Rough figures, taken from calculations and perturbed at random

We ran approximate HSE06 on Ca on Hf's site next to Ti on Hf's site in monoclinic HfO2 (P21/c) (remark: the host may rearrange around Ca_Hf–Ti_Hf(+2); the host may rearrange around Ca_Hf(0)) and found that its binding energy (attraction positive) for Ca_Hf(0) + Ti_Hf(+1) + h⁺ → Ca_Hf–Ti_Hf(+2) is 0.59 eV.